Surrogate-model predictions

compound & symmetry & case & functional & result \\
\hline
ordered Hf$_{0.5}$Zr$_{0.5}$O$_{2}$ & Pc & Cu in an interstitial position adjacent to substitutional S on the O site, ordered mixed crystal & surrogate HSE06 hybrid DFT & E$_{b}$ for neutral defects (positive means attraction) 0.65 eV \\
4H-SiC & P63mc & Pt on C's site next to interstitial C & ML-predicted HSE06 hybrid DFT & E$_{b}$ for (Pt$_\text{C}$-C$_\text{i}$)′ from Pt$_\text{C}$′ + C$_\text{i}^{×}$ (positive means attraction) 2.46 eV \\
monoclinic ZrO2 & P21/c & Al on Zr's site next to P on Zr's site & estimated HSE06 hybrid DFT & E$_{b}$ for neutral defects (positive means attraction) 4.18 eV \\
diamond cubic Si & Fd$\bar{3}$m & Be in an interstitial position adjacent to substitutional Ti & estimated HSE06 hybrid DFT & E$_{b}$ for (Ti$_\text{Si}$-Be$_\text{i}$)$^{••}$ from Ti$_\text{Si}^{×}$ + Be$_\text{i}^{••}$ (positive means attraction) 0.35 eV \\
zinc-blende InP & - & In self-interstitial adjacent to substitutional Ga on the P site & surrogate HSE06 hybrid DFT & E$_{b}$ for neutral defects (positive means attraction) 1.95 eV \\
wurtzite ZnO & P6$_{3}$mc & substitutional N on the O site adjacent to substitutional B on the Zn site & ML-estimated HSE06 hybrid DFT & E$_{b}$ for (B$_\text{Zn}$-N$_\text{O}$)$^{×}$ from B$_\text{Zn}^{•}$ + N$_\text{O}$′ (positive means attraction) 1.1 eV \\
rutile SnO$_{2}$ & - & substitutional Se on the O site adjacent to substitutional Ca on the Sn site & surrogate HSE06 hybrid DFT & E$_{b}$ for (Ca$_\text{Sn}$-Se$_\text{O}$)$^{••}$ from Ca$_\text{Sn}^{×}$ + Se$_\text{O}^{••}$ (positive means attraction) 3.55 eV \\
CuAu-type In$_{0.5}$Ga$_{0.5}$As & - & substitutional Sn on the In site adjacent to substitutional C on the Ga site, ordered mixed crystal & estimated HSE06 hybrid DFT & E$_{b}$ for neutral defects (positive means attraction) -0.25 eV \\
CaF2 & Fm-3m & C on Ca's site next to Na on Ca's site & estimated HSE06 hybrid DFT & E$_{b}$ for (C$_\text{Ca}$-Na$_\text{Ca}$)′ from C$_\text{Ca}^{×}$ + Na$_\text{Ca}$′ (positive means attraction) 0.29 eV \\
rock-salt MgO & - & substitutional Sb on the Mg site adjacent to substitutional Fe on the Mg site & ML-predicted HSE06 hybrid DFT & E$_{b}$ for Fermi level at the conduction band minimum (positive means attraction) 0.4 eV \\
HfO$_{2}$ & Pca2$_{1}$ & substitutional W on the Hf site adjacent to substitutional Si on the Hf site & estimated HSE06 hybrid DFT & E$_{b}$ for (Si$_\text{Hf}$-W$_\text{Hf}$)′′′′ from Si$_\text{Hf}$′′ + W$_\text{Hf}$′′ (positive means attraction) -0.07 eV \\
α-quartz SiO$_{2}$ & P3$_{2}$21 & Li in an interstitial position adjacent to substitutional As on the Si site & estimated HSE06 hybrid DFT & E$_{b}$ for (As$_\text{Si}$-Li$_\text{i}$)$^{×}$ from As$_\text{Si}$′ + Li$_\text{i}^{•}$ (positive means attraction) 1.79 eV \\
wurtzite GaN & - & substitutional Ta on the Ga site adjacent to substitutional Si on the Ga site & ML-predicted HSE06 hybrid DFT & E$_{b}$ for (Si$_\text{Ga}$-Ta$_\text{Ga}$)$^{••}$ from Si$_\text{Ga}^{•}$ + Ta$_\text{Ga}^{•}$ (positive means attraction) -0.35 eV \\
anatase TiO$_{2}$ & I4$_{1}$/amd & N in an interstitial position adjacent to substitutional F on the O site & surrogate HSE06 hybrid DFT & E$_{b}$ for (F$_\text{O}$-N$_\text{i}$)$^{•••}$ from F$_\text{O}^{•}$ + N$_\text{i}^{••}$ (positive means attraction) -0.12 eV \\
h-BN & P6$_{3}$/mmc & Cr in an interstitial position adjacent to substitutional F on the N site & surrogate HSE06 hybrid DFT & E$_{b}$ for (F$_\text{N}$-Cr$_\text{i}$)$^{••}$ from F$_\text{N}^{•}$ + Cr$_\text{i}^{•}$ (positive means attraction) 0.13 eV \\
zinc-blende GaP & F$\bar{4}$3m & substitutional Si on the Ga site adjacent to substitutional Fe on the Ga site & ML-estimated HSE06 hybrid DFT & E$_{b}$ for (Fe$_\text{Ga}$-Si$_\text{Ga}$)$^{•}$ from Fe$_\text{Ga}^{×}$ + Si$_\text{Ga}^{•}$ (positive means attraction) 0.06 eV \\